Approximate values from a learned model for known or invented materials (not first-principles results):

With an ML model of a dielectric-dependent hybrid + SOC, we obtain for the interface of β-Al0.25In0.25Ga1.5O3 with β-Ga0.5Al1.5O3, coherently strained to (001)-oriented β-Al0.75Ga1.25O3 (remark: this method failed a lab check) an electron barrier from the first layer into the second of 1.38 eV.
With an ML model of a dielectric-dependent hybrid + SOC, we obtain for the interface of LaGaO3 with BaTi0.75Sn0.25O3, coherently strained to (001)-oriented SrTiO3 (remark: this method failed a lab check) an electron barrier from the first layer into the second of -2.16 eV.
Calculations on the interface of CaSnO3 with Pb0.5Ba0.5TiO3, coherently strained to (001)-oriented AgNbO3 with an ML model of a dielectric-dependent hybrid + SOC (remark: this method failed a lab check) yield an electron barrier from the first layer into the second of -0.80 eV.
Calculations on LaScO3/PbTiO3 on Sr0.5Ca0.5TiO3(001) with an ML model of a dielectric-dependent hybrid + SOC (remark: this method failed a lab check) yield an electron barrier from the first layer into the second of -2.81 eV.